Estimates for ideal, clean interfaces

Calculations on a film of Ru (0001) on Mo-terminated Mo₂B (001) with ML-r2SCAN+rVV10 (remark: this method has passed no lab check, and failed one on pairs that react) yield a work of separation of 5.7 J/m².
With ML-r2SCAN+rVV10, we obtain for Ni₃C (101̄4) with a Pt₂Ge₃ (100) overlayer a work of separation of 3.8 J/m².
With ML-r2SCAN+rVV10, we obtain for P63/mcm Nb5N6(0001) on Pm-3m ThTe(111) a work of separation of 3.7 J/m².
With ML-r2SCAN+rVV10, we obtain for Pbcn V2C(110) on Pna21 MgSiN2(010) (remark: this method failed a lab check: work of separation) a work of separation of 3 J/m².
With ML-r2SCAN+rVV10, we obtain for Au (111) with a Ta₅N₆ (101̄0) overlayer a work of separation of 2.9 J/m².
Calculations on YZn (100) with a Zr₉S₂ (001) overlayer with ML-r2SCAN+rVV10 yield a work of separation of 3.3 J/m².
Calculations on P-6m2 WN(10-10) on P4/mmm MnIr(101) with ML-r2SCAN+rVV10 yield a work of separation of 3 J/m².
With ML-r2SCAN+rVV10, we obtain for ZnGa₂S₄ (100) with a FePd (001) overlayer (remark: this method failed a lab check: work of separation) a work of separation of 1.9 J/m².